crystal, method, valence-band edge of the film above that of the substrate [eV]
tetragonal Ba₄As₂O (001)/indium monoselenide (0001) [P6₃/mmc], ML-r²SCAN+rVV10 with HSE06 band edges, 1.17
P4/nmm Ba2OTe(001) on Fm-3m SnTe(110), ML-r²SCAN+rVV10 with HSE06 band edges, -1.10
cubic sodium selenide (111)/hexagonal boron nitride (0001), ML-r²SCAN+rVV10 with HSE06 band edges, 2.36
cubic indium phosphide (110)/monoclinic HZO (102) [ferroelectric hafnia (210)], ML-r²SCAN+rVV10 with HSE06 band edges, 2.61
"orthorhombic bismuth metasilicate (110)/tetragonal barium titanate (110), lattice match 2", ML-r²SCAN+rVV10 with HSE06 band edges, 0.30
cubic barium sulfide (100)/orthorhombic tin sesquisulfide (001), ML-r²SCAN+rVV10 with HSE06 band edges, -0.28
R-3m CdCN2(01-12) on Cmc21 HfGeTe4(010), ML-r²SCAN+rVV10 with HSE06 band edges, -0.83
cubic lead sulfide (100)/cubic sodium chloride (100), ML-r²SCAN+rVV10 with HSE06 band edges, 3.39
orthorhombic AlInN₂ (010) [wurtzite (10-10)]/hexagonal beryllium oxide (0001)A, ML-r²SCAN+rVV10 with HSE06 band edges, 2.42
trigonal magnesium bromide (0001)/tetragonal zinc phosphide (100), ML-r²SCAN+rVV10 with HSE06 band edges, -3.46
F-43m BeTe(100) on P-3m1 CaMg2Sb2(0001), ML-r²SCAN+rVV10 with HSE06 band edges, -0.39
"I4/mmm Ca4P2O(001) on Pnma Sr2Sn(100), fit 2", ML-r²SCAN+rVV10 with HSE06 band edges, -1.38